Formula	Theory	Predicted second layer's gap [eV]
junction between In0.375Al0.1875Ga0.4375As and In0.0625Ga0.9375As0.625Sb0.375, (001) orientation, at the in-plane lattice constant of GaAs	ML-HSE06 + spin-orbit coupling	0.77